Estimates for ideal, clean interfaces

RuAl(110)/MgWO4(010) (wolframite type) stack
functional: estimated r2SCAN+rVV10
remark: this method failed a lab check: a work of adhesion's change between two substrates
work of separation: 0.94 J/m²

cubic Ca(111)/bcc Mo(110) interface
functional: estimated r2SCAN+rVV10
work of separation: 2.38 J/m²

β-BeO2H2(011)/PbFCl-type CaHBr(001) interface
functional: estimated r2SCAN+rVV10
work of separation: 0.24 J/m²

Pmmn RuB2(110) on I4/mcm TiSb2(101)
functional: estimated r2SCAN+rVV10
work of separation: 2.19 J/m²